{"formula": "a-(Al0.84La0.16)2O3", "xc": "ML-r2SCAN+rVV10", "remark": "a learned potential made the glass", "E [GPa]": 128}
{"formula": "a-Si0.708C0.292:H (28 at.% H, mass density 2.651 g cm⁻³)", "xc": "ML-DFT (r2SCAN)", "remark": "a learned potential made the glass", "static relative permittivity": 14.0}
{"formula": "Ba2HOAt", "sg": "#12", "case": "At(Ba)", "xc": "ML-r2SCAN+rVV10 with HSE06 band edges", "remark": "further charges may be stable", "ε(+/0) − Ev [eV]": 1.79}
{"formula": "Mo", "sg": "#229", "case": "dilute Pt solute", "xc": "ML-DFT (r2SCAN)", "heat of solution ΔH_sol from the pure element [eV]": 0.33}
{"formula": "Cu8Ga7BiO16", "sg": "C2/m", "case": "(130) surface", "xc": "ML-DFT (r2SCAN)", "surface energy per unit area [J/m²]": 0.68}
{"formula": "Y3CoSi3", "sg": "#12", "xc": "ML-hybrid DFT (HSE06)", "predicted energy band gap [eV]": 0.00}
{"formula": "Ti5P3NO6", "sg": "#190", "xc": "ML-r2SCAN+rVV10", "predicted energy band gap [eV]": 0.00}
{"formula": "Y2Rh4Ge3Sb", "sg": "P-4m2", "xc": "ML-DFT-PBEsol", "shear modulus G [GPa]": 43.3}
{"formula": "La6Ti4N5O3(11-21) slab", "sg": "#189", "xc": "ML-DFT-PBEsol", "workfunction [eV]": 2.60}
{"formula": "film of fcc Pt(111) on thortveitite-type Lu2Si2O7(110), fit 2", "xc": "ML-r2SCAN+rVV10 with HSE06 band edges", "remark": "this method failed a lab check", "Schottky barrier to the conduction band [eV]": 3.21}
{"formula": "P42/ncm AuBr(001) on P21/c Ba3As14(010)", "xc": "ML-r2SCAN+rVV10", "remark": "this method failed a lab check", "ideal work of separation [J/m²]": 0.19}
{"formula": "AlGaN2(000-1)–TaMoN interface", "xc": "ML-r2SCAN with HSE06 band edges", "remark": "this method failed a lab check", "Schottky barrier to the conduction band [eV]": 1.92}
{"formula": "CaSn7P12", "sg": "R-3", "xc": "ML-DFT (r2SCAN)", "ε_inf": 13.4}
{"formula": "NaAgZrS3", "sg": "#11", "case": "Ag and S on each other's sites, charge: 0", "xc": "ML-r2SCAN+rVV10", "E_f (close antisite pair) [eV]": 2.93}
{"formula": "cubic Si(100) on an orthorhombic FeP2(001) substrate", "xc": "ML-r2SCAN+rVV10", "remark": "this method failed a lab check", "ideal work of separation [J/m²]": 2.70}
{"formula": "cubic Rb2SnCl6(110) with a tetragonal Cu2S(101) overlayer", "xc": "ML-r2SCAN+rVV10 with HSE06 band edges", "hole barrier from Cu2S into Rb2SnCl6 [eV]": 2.78}
{"formula": "Sr2Mg2P3", "sg": "#12", "case": "V(P)", "xc": "ML-hybrid DFT (HSE06)", "remark": "further charges may be stable", "acceptor ionization energy (0/-) [eV]": 1.38}
{"formula": "AlGaN2(10-10)–BePd interface", "xc": "ML-DFT (r2SCAN)", "energy per unit interface area [J/m²]": 1.06}
{"formula": "a-Si16.7Al16.7Hf10.5O9.5N46.6", "xc": "ML-r2SCAN+rVV10", "remark": "a learned potential made the glass", "formation energy E_f [eV atom⁻¹]": -1.63}
{"formula": "Cu2O(O2)", "sg": "I41/amd", "case": "(001) surface", "xc": "ML-DFT (r2SCAN)", "VBM depth below vacuum [eV]": 6.74}
{"formula": "Ti4BiN", "sg": "#63", "xc": "ML-DFT-PBEsol", "bulk elastic modulus [GPa]": 134}
{"formula": "MgY2Te4", "sg": "Fd-3m", "xc": "ML-r2SCAN and r2SCAN+rVV10", "static relative permittivity": 12.5}
{"formula": "monolayer α-In2Se3 (octahedral In down) on Mo(110)", "xc": "ML-r2SCAN+rVV10", "Wad (unrelaxed) [J/m²]": 5.16}
{"formula": "K2PtRh2O6", "sg": "#12", "xc": "ML-DFT (r2SCAN)", "effective mass (holes) [m₀]": 6.5}